Estimates for ideal, clean interfaces

{"formula": "P-4m2 AlInP2(001) [zincblende (100)] grown on P-4m2 AlInAs2(001) [zincblende (100)]", "xc": "ML-predicted r2SCAN+rVV10", "work per unit area to separate the interface into two free surfaces [J m⁻²]": 1.23}
{"formula": "P-3m1 Mg3Nb6O11(10-10) on Pnma MoO3(100)", "xc": "ML-predicted r2SCAN+rVV10", "work per unit area to separate the interface into two free surfaces [J m⁻²]": 1.93}
{"formula": "Cmcm ScGe2(021) on R-3m RbHoSe2(10-14)", "xc": "ML-predicted r2SCAN+rVV10", "remark": "this method failed a lab check: work of separation", "work per unit area to separate the interface into two free surfaces [J m⁻²]": 0.6}
{"formula": "Pa-3 copper disulfide (110) grown on Pm-3m lead titanate (110)", "xc": "ML-predicted r2SCAN+rVV10", "remark": "this method failed a lab check: work of separation", "work per unit area to separate the interface into two free surfaces [J m⁻²]": 0.99}
{"formula": "I4/mmm SrGa4(101) grown on Fm-3m sodium iodide (100)", "xc": "ML-predicted r2SCAN+rVV10", "remark": "this method failed a lab check: work of separation", "work per unit area to separate the interface into two free surfaces [J m⁻²]": 0.4}
{"formula": "R-3m SrSn2As2(0001) grown on Fm-3m lead sulfide (111)", "xc": "ML-predicted r2SCAN+rVV10", "remark": "this method failed a lab check: work of separation", "work per unit area to separate the interface into two free surfaces [J m⁻²]": 0.45}
{"formula": "Pnma ZrPtGe(100) grown on Cmc21 barium zinc fluoride (110)", "xc": "ML-predicted r2SCAN+rVV10", "remark": "this method failed a lab check: work of separation", "work per unit area to separate the interface into two free surfaces [J m⁻²]": 2.06}
{"formula": "Pmn21 Ag3PSe4(010) grown on P21/m Zn3Mo2O9(001)", "xc": "ML-predicted r2SCAN+rVV10", "work per unit area to separate the interface into two free surfaces [J m⁻²]": 0.37}
{"formula": "Pm-3m NbRh3(110) grown on Fm-3m terbium arsenide (100)", "xc": "ML-predicted r2SCAN+rVV10", "work per unit area to separate the interface into two free surfaces [J m⁻²]": 2.85}
{"formula": "I41md NbAs(001) on I-42d CuInS2(110)", "xc": "ML-predicted r2SCAN+rVV10", "remark": "this method failed a lab check: work of separation", "work per unit area to separate the interface into two free surfaces [J m⁻²]": 2.59}
{"formula": "C2/m NbAs2(20-1) on Fm-3m LaH2(110)", "xc": "ML-predicted r2SCAN+rVV10", "work per unit area to separate the interface into two free surfaces [J m⁻²]": 1.92}
{"formula": "P21/m NbSe3(001) on Fm-3m Au(110)", "xc": "ML-predicted r2SCAN+rVV10", "work per unit area to separate the interface into two free surfaces [J m⁻²]": 1.11}
{"formula": "I4/mmm titanium trialuminide (112) grown on P63/mmc Nb2AlC(0001)", "xc": "ML-predicted r2SCAN+rVV10", "work per unit area to separate the interface into two free surfaces [J m⁻²]": 4.21}
{"formula": "Fm-3m Au(100) on Fm-3m Th(100)", "xc": "ML-predicted r2SCAN+rVV10", "work per unit area to separate the interface into two free surfaces [J m⁻²]": 3.25}
{"formula": "aluminum(111) deposited on iridium monosilicide (011) (MnP structure)", "xc": "ML-predicted r2SCAN+rVV10", "remark": "this method has passed no lab check, and failed one on pairs that react", "reversible work per unit area to separate the interface into two free surfaces [J m⁻²]": 2.6}
{"formula": "P-6m2 tungsten carbide (10-10) grown on Fd-3m LaNi2(100)", "xc": "ML-predicted r2SCAN+rVV10", "work per unit area to separate the interface into two free surfaces [J m⁻²]": 3.9}
{"formula": "P6/mmm NbAu2(10-11) grown on Cmcm CaTi2O4(001)", "xc": "ML-predicted r2SCAN+rVV10", "work per unit area to separate the interface into two free surfaces [J m⁻²]": 2.38}
{"formula": "F-43m ScPdSb(110) on Cc Ga2Se3(010)", "xc": "ML-predicted r2SCAN+rVV10", "work per unit area to separate the interface into two free surfaces [J m⁻²]": 1.17}
{"formula": "lanthanum(111) deposited on Mo-terminated trimolybdenum silicide (110) (A15 structure)", "xc": "ML-predicted r2SCAN+rVV10", "remark": "this method has passed no lab check, and failed one on pairs that react", "reversible work per unit area to separate the interface into two free surfaces [J m⁻²]": 3.2}
{"formula": "Im-3m iron(110) grown on Pm-3m HoMg(100)", "xc": "ML-predicted r2SCAN+rVV10", "work per unit area to separate the interface into two free surfaces [J m⁻²]": 2.88}
{"formula": "P4/mmm MnIr(101) grown on P-31m ditantalum nitride (11-2-1)", "xc": "ML-predicted r2SCAN+rVV10", "work per unit area to separate the interface into two free surfaces [J m⁻²]": 4.24}
{"formula": "P6/mmm NdGa2(10-12) grown on P63/mmc nickel antimonide (10-11)", "xc": "ML-predicted r2SCAN+rVV10", "work per unit area to separate the interface into two free surfaces [J m⁻²]": 2.58}
{"formula": "gold(001) deposited on palladium monosilicide (111) (MnP structure)", "xc": "ML-predicted r2SCAN+rVV10", "remark": "this method has passed no lab check, and failed one on pairs that react", "reversible work per unit area to separate the interface into two free surfaces [J m⁻²]": 2.41}
{"formula": "P21/m zirconium tritelluride (10-1) grown on P63/mmc cadmium(10-10)", "xc": "ML-predicted r2SCAN+rVV10", "work per unit area to separate the interface into two free surfaces [J m⁻²]": 0.78}